Machine-learning estimates, not calculations

## P63/mcm Hf5Si3(10-10) on P63/mmc WS2(0001)
surrogate r2SCAN+rVV10 results
remark: this method failed a lab check: work of separation
work of separation: 1.81 J/m²

## B-terminated ScB2(0001)–V(110) interface
surrogate r2SCAN+rVV10 results
remark: this method has passed no lab check, and failed one on pairs that react
work of separation: 6.99 J/m²

## cubic TiRu(110) on top of rhombohedral RbNdO2(10-14)
surrogate r2SCAN+rVV10 results
remark: this method failed a lab check: work of separation
work of separation: 1.21 J/m²

## R-3m SrSn2As2(0001) on P6/mmm YGa2(0001)
surrogate r2SCAN+rVV10 results
work of separation: 1.71 J/m²

## Im-3m Na(110) on P-3m1 Ge2As2Te5(0001)
surrogate r2SCAN+rVV10 results
remark: this method failed a lab check: work of separation
work of separation: 1.25 J/m²

## rhombohedral PdCoO2(0001) on top of monoclinic ZnWO4(010)
surrogate r2SCAN+rVV10 results
remark: this method failed a lab check: work of separation
work of separation: 1.74 J/m²

## orthorhombic ZrSi2(010) on top of cubic TlBr(110)
surrogate r2SCAN+rVV10 results
remark: this method failed a lab check: work of separation
work of separation: 1.18 J/m²

## cubic LiZn(111) on top of tetragonal Ti5Te4(110)
surrogate r2SCAN+rVV10 results
work of separation: 0.86 J/m²

## hexagonal Ti5Si3(10-11) on top of trigonal BaZnO2(10-10)
surrogate r2SCAN+rVV10 results
remark: this method failed a lab check: work of separation
work of separation: 3.06 J/m²

## orthorhombic P(010) on top of cubic SiC2N4(110)
surrogate r2SCAN+rVV10 results
work of separation: 0.15 J/m²

## hexagonal K3Bi(0001) on top of cubic GaSb(110)
surrogate r2SCAN+rVV10 results
work of separation: 0.35 J/m²

## TaN(10-10) (P-6m2) on top of tetragonal Mo2B(211)
surrogate r2SCAN+rVV10 results
work of separation: 2.99 J/m²

## cubic NiAl(111) on top of monoclinic MoTe2(001)
surrogate r2SCAN+rVV10 results
work of separation: 1.26 J/m²

## hexagonal Os(10-11) on top of hexagonal TiSe(10-10)
surrogate r2SCAN+rVV10 results
work of separation: 3.47 J/m²

## cubic HoHg(100) on top of orthorhombic W2C(101)
surrogate r2SCAN+rVV10 results
work of separation: 3.95 J/m²

## cubic Li2Te(111) on top of cubic BeTe(100)
surrogate r2SCAN+rVV10 results
work of separation: 0.5 J/m²

## rhombohedral PtCoO2(0001) on top of hexagonal Sr3GaN3(0001)
surrogate r2SCAN+rVV10 results
remark: this method failed a lab check: work of separation
work of separation: 3.1 J/m²

## hexagonal Ho(10-11) on top of tetragonal BaHI(001)
surrogate r2SCAN+rVV10 results
remark: this method failed a lab check: work of separation
work of separation: 0.54 J/m²

## Ti-terminated CaTiO3(010)–RuAl(110) interface
surrogate r2SCAN+rVV10 results
remark: this method failed a lab check: a work of adhesion's change between two substrates
work of separation: 1.75 J/m²

## rhombohedral RbLuS2(0001) on top of cubic NaCl(100)
surrogate r2SCAN+rVV10 results
work of separation: 0.13 J/m²

## cubic LiBr(100) on top of tetragonal AuI(001)
surrogate r2SCAN+rVV10 results
work of separation: 0.18 J/m²

## HfSi2(111)–Ni(001) interface
surrogate r2SCAN+rVV10 results
remark: this method has passed no lab check, and failed one on pairs that react
work of separation: 4.72 J/m²

## cubic HfIr3(100) on top of orthorhombic Sr2Nb2O7(010)
surrogate r2SCAN+rVV10 results
remark: this method failed a lab check: work of separation
work of separation: 1.66 J/m²

## hexagonal WC(10-11) on top of hexagonal AgCoO2(0001)
surrogate r2SCAN+rVV10 results
remark: this method failed a lab check: work of separation
work of separation: 2.3 J/m²